Formula & Theory & ρ [g/cm3] \\
\hline
non-crystalline Ge$_{31}$Si$_{4}$S$_{65}$ & an ML model of a learned potential & 2.49 \\
non-crystalline Ge$_{41}$Si$_{15}$S$_{44}$ & an ML model of a learned potential & 3.01 \\
non-crystalline Ti$_{0.63}$La$_{0.23}$Sc$_{0.14}$O$_{1.146}$N$_{0.446}$ & an ML model of a learned potential & 4.91 \\
non-crystalline Si$_{0.39}$Ta$_{0.36}$Mg$_{0.19}$Al$_{0.06}$O$_{1.789}$N$_{0.114}$ & an ML model of a learned potential & 4.58 \\